Estimates, from a fitted model

Columns: ML-estimated modulus of rigidity [GPa]; ML-estimated thermal conductivity [W/m·K]; ML-estimated bulk modulus B [GPa]; ML-estimated formation enthalpy [eV/atom]
rhodium sulfide RhS | 67 15.0 165 -0.47
potassium sodium fluoride K₀.₈₅Na₀.₁₅F | 18 3.25 33.7 -2.95
cobalt phosphide Co₃P₂ | 90 7.8 189 -0.54
terbium copper phosphide TbCuP₂ | 51 23.4 106 -0.97
LuW₃Br₁₃O₄ | 9 0.82 14.4 -1.31
yttrium calcium chromium oxide Y₀.₉₃Ca₀.₀₇CrO₃ | 110 4.07 203 -3.20
CsAsO₃ | 11 1.71 21.6 -1.79
S₀.₀₃O₀.₉₇ | 4.6 1.90 6.9 0.07